Estimated by a model fitted to DFT

TcP3 (100) deposited on AlGaN2 (110) [wurtzite (10-10)] by ML-r2SCAN+rVV10 → ideal work of separation (W_sep) 2.45 J m-2
W(110) on Mo-ended MoB2(0001) (rhombohedral MoB2 structure) by ML-r2SCAN+rVV10 (remark: this method has passed no lab check, and failed one on pairs that react) → separation work 6.25 J m-2